# Neural-network predictions for known or invented materials (not calculations)

[ML-DD-RSH-CAM] orthorhombic As3 K2 [Cmc21, #36], arsenic-site oxygen (remark: further charges may be stable): (1+/0) defect level above the top of the valence band = 0.59 eV
[an ML model of a dielectric-dependent hybrid with spin–orbit coupling] LaAlxSc1−xO3 (x = 0.5)/BiScO3 heterojunction, (001) orientation, at the in-plane lattice constant of Sr0.5Pb0.5Zr0.25Ti0.75O3 (remark: this method failed a lab check): valence band offset of LaAl0.5Sc0.5O3 with respect to BiScO3 = -1.01 eV
[ML-r²SCAN] Nb dissolved in Co (hcp) at 600 K: Gibbs energy of GB segregation = -0.49 eV
[ML-r²SCAN] monoclinic Ag1 O8 Rh1 S2 [C2/m, #12], temperature: 300: isotope-pure κ_ph at room temperature, averaged over directions (BTE, r2SCAN) = 1.35 W m-1 K-1
[ML-r2SCAN with HSE06 band edges] rhombohedral ordered Ga0.5Al1.5O3 [R-3, #148], oxygen-site chlorine (remark: further charges may be stable): (1+/0) defect level above the top of the valence band = 6.14 eV
[ML-r²SCAN] Nb3Tl on a-ZrO2 (remark: a learned potential made the glass; this method failed a lab check): effective work function = 4.00 eV
[ML-r²SCAN] rhombohedral Ag6 Al6 C1 O13 [R-3, #148]: predicted bandgap energy = 1.19 eV
[ML-r²SCAN] hexagonal nickel [P63/mmc, #194], dilute-limit Cr incorporation: solution energy referenced to the solute's elemental chemical potential = 0.05 eV